Surrogate-model predictions

SiC (space group P63mc), Mo(i) carrying total charge +4, 4H by estimated r2SCAN => migration barrier 2.39 eV
bulk 2H-WSe2, diffusing Zr interstitials with charge +2 by ML-estimated HSE06 => diffusion barrier 1.76 eV
InP (space group F-43m), Cl migration by the vacancy mechanism, zinc-blende, on P's site, paired with a vacancy of P, charge +3 by estimated r2SCAN => kinetic barrier to long-range diffusion 2.19 eV
zinc-blende CdTe, Ge_Cd–V_Cd complex with charge 0 by estimated HSE06 => activation energy for migration 1.82 eV
AlAs (space group F-43m), interstitial Ca atoms in charge state +2, zinc-blende by estimated r2SCAN => migration barrier 1.56 eV
wurtzite GaN, F in interstitial configuration, q = +1 by ML-predicted r2SCAN => migration barrier 1.69 eV
LiTaO3, interstitial Ag, q = 0, rhombohedral by ML-r2SCAN => activation energy for migration 1.28 eV
diamond, +2 state of W in interstitial configuration by ML-HSE06 => migration energy 3.41 eV
W (space group Im-3m), Se on the W site paired with a W vacancy, bcc by surrogate r2SCAN => migration barrier 2.06 eV
Al2O3, interstitial Cd, q = +2, corundum by ML-estimated r2SCAN => activation energy for migration 2.21 eV
hexagonal La2O3, Ta_i with charge +3 by ML-predicted r2SCAN => migration enthalpy 1.7 eV
AlN, He_i^+2, wurtzite by ML-predicted HSE06 => migration barrier 1.96 eV